{"formula": "C₁₈H₁₆Cl₄N₂O₂", "sg": "P-1", "xc": "ML-r2SCAN+rVV10", "electron effective mass m* [m_0]": 5}